Estimated by a model fitted to DFT

When P63/mmc NiSb(10-11) on Fm-3m VN(100) is calculated with ML-r2SCAN+rVV10, the work of separation is 2.25 J/m². We ran ML-r2SCAN+rVV10 on Fm-3m HfB12(100) on Fd-3m MgSc2S4(100) (remark: this method failed a lab check: work of separation) and found that its work of separation is 1.38 J/m². When P3̄m1 BaMg₂Bi₂(0001) on a R3̄m Ge₄As₂Te₇(0001) substrate is calculated with ML-r2SCAN+rVV10, the work of separation is 0.46 J/m². When I4/mmm Gd2BiO2(001) on P63/mmc NiSb(10-10) is calculated with ML-r2SCAN+rVV10, the work of separation is 2.22 J/m². When P6̄m2 GaSe(0001) on a C222₁ Y₃TaO₇(110) substrate is calculated with ML-r2SCAN+rVV10, the work of separation is 0.44 J/m². We ran ML-r2SCAN+rVV10 on C2/m Pt₃Si(111̄) on a Pnma PbBr₂(001) substrate (remark: this method failed a lab check: work of separation) and found that its work of separation is 0.72 J/m². We ran ML-r2SCAN+rVV10 on Pm-3m TiIr3(110) on Pm-3m VTc(111) and found that its work of separation is 6.26 J/m². We ran ML-r2SCAN+rVV10 on Pm3̄m TmAu(110) on a P4/mmm TaRu(110) substrate and found that its work of separation is 3.39 J/m². When P3̄m1 PtSe₂(0001) on a P6₃/mmc Tm(0001) substrate is calculated with ML-r2SCAN+rVV10, the work of separation is 2.94 J/m². We ran ML-r2SCAN+rVV10 on P6̄m2 ZrTe(101̄1) on a P6₃/mmc NbSe₂(0001) substrate and found that its work of separation is 1.74 J/m². We ran ML-r2SCAN+rVV10 on Pm3̄m Cu₃Au(111) on a P6₃/mmc Mg(101̄0) substrate and found that its work of separation is 2.27 J/m². When P6₃/mmc Co(101̄1) on an I4̄2m Cu₂CdSnTe₄(101) substrate is calculated with ML-r2SCAN+rVV10 (remark: this method failed a lab check: work of separation), the work of separation is 2.08 J/m². We ran ML-r2SCAN+rVV10 on Cmcm ScGe2(021) on C2/m CuAl(10-1) and found that its work of separation is 2.07 J/m². We ran ML-r2SCAN+rVV10 on I4/mcm CoSn₂(110) on a Fm3̄m Ag(100) substrate and found that its work of separation is 1.67 J/m². When Fm3̄m Cu(100) on an I4/mmm K₂HgO₂(110) substrate is calculated with ML-r2SCAN+rVV10 (remark: this method failed a lab check: work of separation), the work of separation is 0.89 J/m². When Fm-3m Ir2P(100) on C2/c Cu6Sn5(001) is calculated with ML-r2SCAN+rVV10, the work of separation is 3.25 J/m².